A fitted model's guesses for possibly hypothetical materials (not simulated directly):

ML-r2SCAN meta-GGA run on NiInTa4S8 (space group F-43m) finished: highest spin moment in any atom-centred sphere = 0.73 μ_B
ML-r2SCAN meta-GGA run on Fe2Nb6In (space group C2) finished: highest spin moment in any atom-centred sphere = 2.25 μ_B